BAl4As5 (I-4m2) by ML-r²SCAN+rVV10 → bulk modulus K 84 GPa
Zn2I5Cl (C2) by ML-r²SCAN+rVV10 → bulk modulus K 11 GPa
Sr2ZrTaO6 (P21/c) by ML-r2SCAN → bulk modulus K 171 GPa
Ba2Zr3WF20 (P1) by ML-r2SCAN → bulk modulus K 32 GPa
Ba3Nb4O8Te (C2/m) by ML-PBEsol → bulk modulus K 115 GPa
TaV5N6 (C2/m) by ML-r2SCAN → bulk modulus K 281 GPa
Zr3SnGa3 (C2/m) by ML-r2SCAN → bulk modulus K 116 GPa
PaGe2 (Cmmm) by ML-r2SCAN → bulk modulus K 108 GPa
CsSb2Cl7 (Pnma) by ML-r2SCAN → bulk modulus K 10 GPa
TmSnGe (Cmcm) by ML-r2SCAN → bulk modulus K 73 GPa
PdAlSi (F-43m) by ML-PBEsol → bulk modulus K 138 GPa
SeRu2As (Fm-3m) by ML-PBEsol → bulk modulus K 190 GPa
YScAuZn (F-43m) by ML-r2SCAN → bulk modulus K 88 GPa
Y2BiFe3 (P-3m1) by ML-r2SCAN → bulk modulus K 75 GPa
ScHf3Cu8 (R3m) by ML-r2SCAN → bulk modulus K 139 GPa
MnAu5Sb (P4/mmm) by ML-r2SCAN → bulk modulus K 113 GPa